Output of a DFT surrogate for known or invented materials:

Calculations on a film of orthorhombic Sr<sub>3</sub>As<sub>4</sub>(010) on hexagonal Si<sub>3</sub>N<sub>4</sub>(10-10), lattice match 2 with ML-r²SCAN+rVV10 (remark: this method failed a lab check) yield a work of separation of 1.68 J/m².
With ML-r²SCAN+rVV10, we obtain for a film of cubic Rh(110) on tetragonal CuGaSe<sub>2</sub>(101), lattice match 2 (remark: this method failed a lab check) a work of separation of 2.35 J/m².
With ML-r²SCAN+rVV10, we obtain for a film of cubic Ag(110) on hexagonal MgMoN<sub>2</sub>(0001), lattice match 3 (remark: this method failed a lab check) a work of separation of 1.89 J/m².
With ML-r²SCAN+rVV10, we obtain for a film of hexagonal TaB<sub>2</sub>(10-11) on rhombohedral RbTmO<sub>2</sub>(10-14) (remark: this method failed a lab check) a work of separation of 1.02 J/m².
With ML-r²SCAN+rVV10, we obtain for a film of orthorhombic PtSi(100) on cubic MgO(100), lattice match 2 (remark: this method failed a lab check) a work of separation of 1.14 J/m².
Calculations on a film of monoclinic ZnSiO<sub>3</sub>(100) on orthorhombic BaCu<sub>2</sub>S<sub>2</sub>(100) with ML-r²SCAN+rVV10 (remark: this method failed a lab check) yield a work of separation of 1.59 J/m².
Calculations on Pm-3m TbZn(110) on Fm-3m K2Te(111) with ML-r²SCAN+rVV10 (remark: this method failed a lab check) yield a work of separation of 0.45 J/m².
With ML-r²SCAN+rVV10, we obtain for Im-3m W(110) on Imma Zn2SnO4(001) [spinel (100)] (remark: this method failed a lab check) a work of separation of 2.58 J/m².